A machine-learned model estimated all of the following values to approximate the stated functional; they are not calculations or measurements. Some random noise has been added.

In surrogate r2SCAN meta-GGA, the interfacial work of separation (both surfaces relaxed, impurity retained by the one that binds it more strongly) associated with the CuPd (110)/PbF$_2$ (111) junction incorporating sulfur at an areal density of 13.3 nm^-2 (remark: not checked against measurements) is 0.12 J/m2.
Question: For an overlayer of Al (111) on Zr-terminated ZrB$_2$ (0001) with 9.9 atoms/nm² of boron at the buried interface (remark: not checked against measurements), what is the relaxed work of adhesion in surrogate r2SCAN meta-GGA? Answer: about 3.7 J/m2.
The surrogate r2SCAN+rVV10 functional places the relaxed separation work for the interface between Tl (0001) and MoB$_2$ (01$\bar{1}$2) containing oxygen at a coverage of 1.50 ML (remark: this method has passed no lab check, and failed one on pairs that react) at about 1.7 J/m2.
If you need the relaxed work of adhesion for NiAl (110)/BeAl$_2$O$_4$ (100) with 3.1 atoms of boron per square nanometre between film and substrate (remark: not checked against measurements), surrogate r2SCAN meta-GGA gives 1.4 J/m2.
If you need the relaxed separation energy per unit area for Sn (100) on Ni$_2$B (101) with 11.3 chlorine atoms per square nanometre trapped beneath the film (remark: this method has passed no lab check, and failed one on pairs that react), surrogate r2SCAN+rVV10 gives about 0.89 J/m2.
